compound & symmetry & case & functional & defect formation enthalpy ΔH$_{f}$ [eV] \\
\hline
LaNiGa & P$\bar{6}$2m, No. 189 & neutral La-site vacancy (V$_\text{La}$), μ_La at the La-rich limit & ML-r2SCAN meta-GGA & 2.83 \\